| formula | symmetry | case | method | remark | result |
|---|---|---|---|---|---|
| Ca₃VN₃ (010) on top of indium antimonide (110) | - | - | ML-r2SCAN+rVV10 | this method failed a lab check | work of separation W_sep 0.75 J/m2 |
| palladium silicide (0001) on top of strontium orthotitanate (110) | - | - | ML-r2SCAN+rVV10 with HSE06 band edges | this method failed a lab check | Schottky barrier height for electrons 0.25 eV |
| Cu₆Zn₂Ga | #12 | - | ML-r2SCAN | - | formation enthalpy -0.06 eV per atom |
| ordered Al₀.₅In₀.₅AsP₂ | #2 | interstitial phosphorus (Pᵢ) | ML-HSE06 | further charges may be stable | acceptor ionization energy (−1/0) 0.73 eV |
| ordered In₀.₇₅Al₀.₂₅P | #215 | interstitial zinc atom (Znᵢ) | an ML model of the study of a defect (r2SCAN, against HSE06's band edges) | further charges may be stable | defect formation energy (DFE) with EF at the center of the band gap, under defect-favoring growth conditions 1.90 eV |
| Ba2Mn2Bi2O | P63/mmc | (0001) surface | ML-r2SCAN+D4 | - | surface energy σ 0.73 J/m2 |
| P63/mmc Ti(0001) on I4/mmm Ba3In2O6(001) | - | - | ML-r2SCAN+rVV10 with HSE06 band edges | this method failed a lab check | Schottky barrier height for electrons -0.42 eV |
| PuGa₂Sn₄ | #125 | Pu–Ga exchange defect, charge: 0 | ML-r2SCAN | - | close anti-site pair energy 1.92 eV |
| Ba₃(BO₃)As | #194 | - | ML-G0W0 with spin-orbit coupling | - | predicted E_gap 2.82 eV |
| Y₂(SO₄)₃ | #15 | - | ML-r2SCAN | - | electronic part of the relative permittivity (εel) 2.67 |
| ordered GaSb₀.₇₅P₀.₂₅ | #215 | interstitial magnesium atom (Mgᵢ) | an ML model of the study of a defect (r2SCAN+rVV10, against HSE06's band edges) | further charges may be stable | defect formation energy (DFE) with EF at the center of the band gap, under defect-favoring growth conditions 1.45 eV |
| ordered SrTe₀.₅Se₂.₅ | #35 | - | ML-r2SCAN | - | formation enthalpy -1.14 eV per atom |